Properties predicted by machine learning for possibly hypothetical materials (not first-principles results)

| Compound | Space group | System | Theory | Defect formation energy [eV] |
|---|---|---|---|---|
| CsBa7Si12O36(O2) | R3 | neutral O vacancy, O-rich | ML-DFT-r2SCAN | -0.29 |
| Ag1 O2 Tl1 | R-3m, No. 166 | neutral oxygen vacancy defect, in the oxygen-rich limit | ML-DFT-HSE06 | 1.49 |
| N1 Sc1 | Fm-3m, No. 225 | neutral nitrogen vacancy defect, in the nitrogen-rich limit | ML-DFT-r2SCAN | 3.18 |
| Ni3GeSi5 | Imm2 | neutral Ge vacancy, Ge-rich | ML-DFT-r2SCAN | 0.96 |
| Fe1 Mn1 P1 | P-62m, No. 189 | neutral manganese vacancy defect, in the manganese-rich limit | ML-DFT-r2SCAN | 1.22 |
| B2 Cr1 | P6/mmm, No. 191 | neutral chromium vacancy defect, in the chromium-rich limit | ML-DFT-r2SCAN | 1.42 |
| Bi1 In5 Se1 | P-3m1, No. 164 | neutral selenium vacancy defect, in the selenium-rich limit | ML-r2SCAN+rVV10 | 1.89 |
| Ag3 Nb1 O4 | I-43m, No. 217 | neutral silver vacancy defect, in the silver-rich limit | ML-DFT-r2SCAN | 0.39 |
| HfZn2SiW2N8 | P3121 | neutral N vacancy, N-rich | ML-DFT-r2SCAN | 2.71 |
| Al1 Ca2 Ge3 N7 | I-4m2, No. 119 | neutral aluminum vacancy defect, in the aluminum-rich limit | ML-DFT-r2SCAN | 7.51 |
| Cr1 Ga3 Ti4 | I4/mmm, No. 139 | neutral chromium vacancy defect, in the chromium-rich limit | ML-DFT-r2SCAN | 1.26 |
| Ce1 In3 | Pm-3m, No. 221 | neutral indium vacancy defect, in the indium-rich limit | ML-DFT-r2SCAN | 1.39 |